Machine-learning estimates for possibly hypothetical materials (not calculations).

1L-WSSe (S side down)/Zn(0001) was studied in ML-r2SCAN+rVV10, where its ideal work of separation (unrelaxed) equals 0.45 J/m².
1L-GaTe/TaN(100) was studied in ML-r2SCAN+rVV10, where its ideal work of separation (unrelaxed) equals 1.34 J/m².